Machine-learning estimates, not calculations

Crystal; Symmetry; System; Functional; Remark; Result
monoclinic Ga2O3; -; As replacing Ga neighboring Fe replacing Ga; ML-HSE06; shallow levels aren't counted; transition level ε(1-/0) measured from the VBM 3.74 eV
c-BN; -; Ca replacing B neighboring a H interstitial defect; surrogate HSE06; -; complex binding energy (> 0 is attractive) for Ca(B)[1-] + H(i)[1+] ⇌ (Ca(B)-H(i))[0] 2.63 eV
ZnS; F-43m; Se migration by the vacancy mechanism, zinc-blende, on S's site, paired with a vacancy of S, charge 0; ML-estimated r2SCAN; -; migration barrier 2.69 eV
hafnon (HfSiO4); -; Nb replacing Si neighboring Ta replacing Hf; ML-estimated HSE06; -; complex binding energy (> 0 is attractive) for Nb(Si)[1-] + Ta(Hf)[1-] ⇌ (Nb(Si)-Ta(Hf))[2-] 0.88 eV
wurtzite GaN; P63mc; vacancy of Ga next to interstitial O; ML-estimated HSE06; -; complex binding energy (> 0 is attractive) for neutral pair from neutral constituents 2.42 eV
alpha-quartz SiO2; P3221; Li interstitial defect neighboring a N interstitial defect; ML-HSE06; -; complex binding energy (> 0 is attractive) for Li(i)[1+] + N(i)[1-] ⇌ (Li(i)-N(i))[0] 1.95 eV
wurtzite AlN; P63mc; Ag on Al's site next to P on Al's site; ML-HSE06; -; complex binding energy (> 0 is attractive) for neutral pair from neutral constituents 6.75 eV
2H-WSe2; -; Cu replacing W neighboring Mo replacing W; ML-HSE06; -; complex binding energy (> 0 is attractive) for Cu(W)[0] + Mo(W)[0] ⇌ (Cu(W)-Mo(W))[0] -0.01 eV
2H-WS2; P63/mmc; P on S's site next to Zr on W's site; ML-estimated HSE06; -; complex binding energy (> 0 is attractive) for P(S)[0] + Zr(W)[0] ⇌ (P(S)-Zr(W))[0] 0.37 eV
AlAs; -; vacancy-mediated I diffusion on the As sublattice, doubly negative; estimated r2SCAN; -; migration barrier 3.13 eV
ZnO; -; Cl replacing O neighboring Mo replacing Zn; ML-estimated HSE06; shallow levels aren't counted; transition level ε(2+/3+) measured from the VBM 1.24 eV
zircon-type ZrSiO4; -; As replacing Zr neighboring a Zr vacancy; ML-estimated HSE06; -; complex binding energy (> 0 is attractive) for neutral pair from neutral constituents 3.09 eV
monoclinic ZrO2; -; Fe replacing Zr neighboring a H interstitial defect; ML-HSE06; shallow levels aren't counted; transition level ε(3-/1-) measured from the VBM 4.61 eV
monoclinic ZrHfO4; Pc; Sr replacing Zr neighboring a Zr vacancy, an ordered alloy; estimated HSE06; -; complex binding energy (> 0 is attractive) for Sr(Zr)[2-] + V(Zr)[2-] ⇌ (Sr(Zr)-V(Zr))[4-] 0.48 eV
cubic C; Fd-3m; migration of the Te interstitial, diamond-cubic, net charge 0; ML-r2SCAN; -; migration barrier 5.32 eV
monoclinic ZnGaInO4; P2/m; Mg replacing Zn neighboring Zr replacing In, an ordered alloy; ML-predicted HSE06; -; complex binding energy (> 0 is attractive) for Mg(Zn)[0] + Zr(In)[1+] ⇌ (Mg(Zn)-Zr(In))[1+] 0.06 eV
Ge; -; substitutional S dopant neighboring a Li interstitial defect; ML-predicted HSE06; -; complex binding energy (> 0 is attractive) for Fermi energy at the valence band edge -0.13 eV
CuAu-type GaInAs2; -; Ca replacing In neighboring a Cl interstitial defect, an ordered alloy; ML-predicted HSE06; -; complex binding energy (> 0 is attractive) for Ca(In)[1-] + Cl(i)[1+] ⇌ (Ca(In)-Cl(i))[0] 0.75 eV
monoclinic HfO2; P21/c; As on Hf's site next to Y on Hf's site; ML-HSE06; shallow levels aren't counted; transition level ε(2-/0) measured down from the CBM 2.17 eV
cubic Sc2O3; Ia-3; S replacing O neighboring Te replacing O; estimated HSE06; -; complex binding energy (> 0 is attractive) for S(O)[0] + Te(O)[2-] ⇌ (S(O)-Te(O))[2-] 0.78 eV
theta-Al2O3; -; Ga replacing Al neighboring Sc replacing Al; estimated HSE06; -; complex binding energy (> 0 is attractive) for Fermi energy at the valence band edge -0.01 eV
cubic BAs; F-43m; migration of the Ge interstitial, zinc-blende, net charge +4; surrogate r2SCAN; -; migration barrier 2.72 eV
β-Si3N4; -; Cd replacing Si neighboring a Li interstitial defect; ML-estimated HSE06; -; complex binding energy (> 0 is attractive) for Cd(Si)[1-] + Li(i)[1+] ⇌ (Cd(Si)-Li(i))[0] 1.04 eV
cubic Y2O3; Ia-3; K interstitial defect neighboring a Ni interstitial defect; surrogate HSE06; shallow levels aren't counted; transition level ε(2+/3+) measured down from the CBM 4 eV